| formula | functional | interface energy [J/m²] |
|---|---|---|
| TiRe contact on Ga₂AsSb(001) | ML-r2SCAN meta-GGA | 0.38 |